Surrogate-model predictions (not simulated directly):

MgPtCuIn [F-43m]; ML-r2SCAN meta-GGA; unscreened plasma frequency: 8.02 eV
Co$_{2}$CuSe$_{3}$ [P$\bar{3}$m1, #164]; ML-r2SCAN+rVV10; unscreened plasma frequency: 2.10 eV
SbMo$_{6}$S$_{8}$ [R$\bar{3}$, #148]; ML-r2SCAN meta-GGA; unscreened plasma frequency: 1.53 eV
Al$_{4}$EuCdY$_{2}$ [Amm2, #38]; ML-r2SCAN meta-GGA; unscreened plasma frequency: 2.46 eV
Pt$_{2}$Pd$_{5}$Ta [Pbam, #55]; ML-r2SCAN meta-GGA; unscreened plasma frequency: 3.49 eV
Rh$_{2}$Zn$_{4}$Al$_{4}$NbTiC$_{4}$ [I$\bar{4}$m2, #119]; ML-r2SCAN meta-GGA; unscreened plasma frequency: 3.38 eV
AuPd$_{72}$Si$_{23}$ [P1, #1]; ML-r2SCAN meta-GGA; unscreened plasma frequency: 2.49 eV
Zr4Co7Ge6 [Im-3m]; ML-r2SCAN meta-GGA; unscreened plasma frequency: 1.48 eV
Ag2Pt9Cu [P4/mmm]; ML-r2SCAN meta-GGA; unscreened plasma frequency: 5.71 eV
Fe$_{17}$Al$_{2}$N$_{3}$ [R$\bar{3}$m, #166]; ML-r2SCAN meta-GGA; unscreened plasma frequency: 2.36 eV
Ca6Au3F [Cmc21]; ML-r2SCAN meta-GGA; unscreened plasma frequency: 2.31 eV
Rh$_{4}$PdHf$_{4}$ [I4/mmm, #139]; ML-r2SCAN meta-GGA; unscreened plasma frequency: 3.75 eV
NiNbS$_{3}$ [P2$_{1}$/m, #11]; ML-r2SCAN meta-GGA; unscreened plasma frequency: 1.89 eV
W$_{2}$NbPt$_{5}$ [I4/mmm, #139]; ML-r2SCAN meta-GGA; unscreened plasma frequency: 4.48 eV
Ti3Ru5P4 [Cmc21]; ML-r2SCAN meta-GGA; unscreened plasma frequency: 1.63 eV
Sn$_{12}$Ga$_{3}$Zn$_{2}$Mg$_{17}$ [R3m, #160]; ML-r2SCAN meta-GGA; unscreened plasma frequency: 3.34 eV
FeCaRh2 [Fm-3m]; ML-r2SCAN meta-GGA; unscreened plasma frequency: 4.55 eV
ZnPt$_{15}$Si$_{8}$ [I$\bar{4}$m2, #119]; ML-r2SCAN meta-GGA; unscreened plasma frequency: 3.63 eV
Pd$_{18}$Ir$_{2}$Zn$_{15}$Al [P6$_{3}$/mcm, #193]; ML-r2SCAN meta-GGA; unscreened plasma frequency: 4.03 eV
ZnCoSc$_{4}$ [F$\bar{4}$3m, #216]; ML-r2SCAN meta-GGA; unscreened plasma frequency: 1.22 eV
RhPd$_{4}$La$_{2}$As$_{3}$ [P$\bar{4}$m2, #115]; ML-r2SCAN meta-GGA; unscreened plasma frequency: 3.11 eV
CrRh [R$\bar{3}$m, #166]; ML-r2SCAN meta-GGA; unscreened plasma frequency: 3.59 eV
Nb$_{2}$TiSe$_{4}$S$_{2}$ [P$\bar{3}$m1, #164]; ML-r2SCAN+rVV10; unscreened plasma frequency: 2.21 eV
Zn$_{2}$Pt$_{4}$Pd$_{3}$ [C2/m, #12]; ML-r2SCAN meta-GGA; unscreened plasma frequency: 3.88 eV
NiMoP$_{2}$ [P6$_{3}$/mmc, #194]; ML-r2SCAN meta-GGA; unscreened plasma frequency: 3.39 eV
Cr2Ta4In3C3 [C2/c]; ML-r2SCAN meta-GGA; unscreened plasma frequency: 2.52 eV
Mg$_{2}$YGe [P4/mmm, #123]; ML-r2SCAN meta-GGA; unscreened plasma frequency: 5.02 eV
Sc3Ag2Zn4 [C2/m]; ML-r2SCAN meta-GGA; unscreened plasma frequency: 4.28 eV
Ga$_{2}$Cu$_{2}$Sc [P4/nmm, #129]; ML-r2SCAN meta-GGA; unscreened plasma frequency: 5.85 eV
Ag$_{6}$MgYb$_{12}$ [Im$\bar{3}$, #204]; ML-r2SCAN meta-GGA; unscreened plasma frequency: 1.81 eV
Ga$_{5}$CoY [P4/mmm, #123]; ML-r2SCAN meta-GGA; unscreened plasma frequency: 4.88 eV
HoMn4Al8 [I4/mmm]; ML-r2SCAN meta-GGA; unscreened plasma frequency: 2.70 eV